Values estimated by a neural network:

1L-BiOBr on a RuAl (110) electrode by ML-r²SCAN+rVV10 with HSE06 band edges (remark: this method failed a lab check) → electron barrier -0.44 eV
monolayer SnS2 on Zr(0001) by ML-r²SCAN+rVV10 with HSE06 band edges (remark: this method failed a lab check) → electron barrier 1.10 eV
monolayer MoSi2N4 on Cu(111) by ML-r²SCAN+rVV10 with HSE06 band edges (remark: this method failed a lab check) → electron barrier 0.60 eV
1L-MoSSe (S side down) on a Fe (100) electrode by ML-r²SCAN+rVV10 with HSE06 band edges (remark: this method failed a lab check) → electron barrier 0.54 eV
1L-PtSe2 on an AuIn2 (111) electrode by ML-r²SCAN+rVV10 with HSE06 band edges (remark: this method failed a lab check) → electron barrier 0.75 eV
1L-SnO on a ZrC (100) electrode by ML-r²SCAN+rVV10 with HSE06 band edges (remark: this method failed a lab check) → electron barrier 1.81 eV
1L-BiOI on a RuAl (110) electrode by ML-r²SCAN+rVV10 with HSE06 band edges (remark: this method failed a lab check) → electron barrier -0.47 eV
1L-arsenene on a Ti (11-20) electrode by ML-r²SCAN+rVV10 with HSE06 band edges (remark: this method failed a lab check) → electron barrier 1.40 eV
1L-ZrS2 on a PtTe electrode by ML-r²SCAN+rVV10 with HSE06 band edges (remark: this method failed a lab check) → electron barrier 0.29 eV
1L-WSi2N4 on an Au (110) electrode by ML-r²SCAN+rVV10 with HSE06 band edges (remark: this method failed a lab check) → electron barrier 1.26 eV
monolayer GaSe on TaC(100) by ML-r²SCAN+rVV10 with HSE06 band edges (remark: this method failed a lab check) → electron barrier 0.38 eV
1L-MoS2 on a PdTe2 electrode by ML-r²SCAN+rVV10 with HSE06 band edges (remark: this method failed a lab check) → electron barrier 0.65 eV
1L-BiOBr on an In (001) electrode by ML-r²SCAN+rVV10 with HSE06 band edges (remark: this method failed a lab check) → electron barrier -0.38 eV
1L-PbI2 on a Bi (01-12) electrode by ML-r²SCAN+rVV10 with HSE06 band edges (remark: this method failed a lab check) → electron barrier -0.09 eV
1L-GaTe on a Hf (0001) electrode by ML-r²SCAN+rVV10 with HSE06 band edges (remark: this method failed a lab check) → electron barrier 0.73 eV
1L-Bi2Te3 on a Pb (110) electrode by ML-r²SCAN+rVV10 with HSE06 band edges (remark: this method failed a lab check) → electron barrier -0.77 eV
1L-InSe on a TiN (110) electrode by ML-r²SCAN+rVV10 with HSE06 band edges (remark: this method failed a lab check) → electron barrier 0.64 eV
1L-arsenene on an Ag (110) electrode by ML-r²SCAN+rVV10 with HSE06 band edges (remark: this method failed a lab check) → electron barrier 0.50 eV
1L-MoTe2 on a Sc (10-10) electrode by ML-r²SCAN+rVV10 with HSE06 band edges (remark: this method failed a lab check) → electron barrier 0.76 eV
monolayer MoSSe (S side down) on Ti(0001) by ML-r²SCAN+rVV10 with HSE06 band edges (remark: this method failed a lab check) → electron barrier 0.80 eV
1L-PtSe2 on an Au (111) electrode by ML-r²SCAN+rVV10 with HSE06 band edges (remark: this method failed a lab check) → electron barrier 0.80 eV
1L-ZrSe2 on a Bi (01-12) electrode by ML-r²SCAN+rVV10 with HSE06 band edges (remark: this method failed a lab check) → electron barrier 0.24 eV
1L-α-In2Se3 (tetrahedral In down) on a NbC (100) electrode by ML-r²SCAN+rVV10 with HSE06 band edges (remark: this method failed a lab check) → electron barrier 0.00 eV
1L-BiOI on a Sn (101) electrode by ML-r²SCAN+rVV10 with HSE06 band edges (remark: this method failed a lab check) → electron barrier -0.37 eV
1L-WSSe (S side down) on a HfTe2 electrode by ML-r²SCAN+rVV10 with HSE06 band edges (remark: this method failed a lab check) → electron barrier 0.84 eV
1L-antimonene on a Ta (110) electrode by ML-r²SCAN+rVV10 with HSE06 band edges (remark: this method failed a lab check) → electron barrier 0.80 eV
1L-MoSe2 on a RuO2 (110) electrode by ML-r²SCAN+rVV10 with HSE06 band edges (remark: this method failed a lab check) → electron barrier 1.40 eV
1L-WSSe (S side down) on an Au (111) electrode by ML-r²SCAN+rVV10 with HSE06 band edges (remark: this method failed a lab check) → electron barrier 0.62 eV
monolayer BiOCl on In(101) by ML-r²SCAN+rVV10 with HSE06 band edges (remark: this method failed a lab check) → electron barrier -0.31 eV
monolayer α-In2Se3 (octahedral In down) on HfN(100) by ML-r²SCAN+rVV10 with HSE06 band edges (remark: this method failed a lab check) → electron barrier -0.43 eV
1L-WSi2N4 on a Pt3Sn (111) electrode by ML-r²SCAN+rVV10 with HSE06 band edges (remark: this method failed a lab check) → electron barrier 1.56 eV
1L-WSe2 on a NbSe2 electrode by ML-r²SCAN+rVV10 with HSE06 band edges (remark: this method failed a lab check) → electron barrier 1.85 eV